# Properties predicted by machine learning for known or invented materials

[ML-r2SCAN+rVV10] CaLaSb (space group I4/mmm): reflectance (λ = 650 nm) = 31.4 %
[ML-r2SCAN+rVV10 shifted to the HSE06 gap] Ho2I2Cl (space group C2/m): index of refraction at 589 nm = 2.79
[ML-DFT (r2SCAN)] Ag₆ZrMoS₈ (space group F4̄3m): hole polaron binding energy = 11.8 meV
[ML-r2SCAN+rVV10 with HSE06 band edges] AgGa₂AsSe₂ (space group I4̄m2), Mg at the Ga position (Mg_Ga), Δμ at the growth limit of lowest defect ΔHf (remark: further charges may be stable): formation energy E_f of the defect with charge 0 for a Fermi level at the top of the valence band = 1.34 eV